Rough figures, taken from calculations and perturbed at random

rhombohedral LaAlO3 (space group R-3c), H atom at an interstitial site beside a H atom at an interstitial site | approximate HSE06 | binding energy (positive if they attract) (H_i(+1) + H_i(+1) → H_i–H_i(+2)) 0.1 eV